Within ML-DFT (r2SCAN), BiLu4O36Ta11 (No. 2) (T = 300 K) is found to have a κL,c of 3.05 W m-1 K-1.
Within ML-DFT (r2SCAN), Ba3F18Ga3Y (No. 147) (T = 300 K) is found to have a κL,c of 1.37 W m-1 K-1.